O$_{5}$TiY$_{2}$(3 0 1) in Pnma, no. 62, from the bulk band edges
functional: ML-hybrid DFT (HSE06)
ionization energy: 7.26 eV